Estimated by a model fitted to DFT

indium(001) (I4/mmm) covered by Nb$_{5}$B$_{6}$(010) (Cmmm) | ML-estimated r2SCAN+rVV10 | work of separation: 3.34 J/m2
Fm-3m NdS(100) on Fm-3m Pt(111) | ML-estimated r2SCAN+rVV10 | work of separation: 2.96 J/m2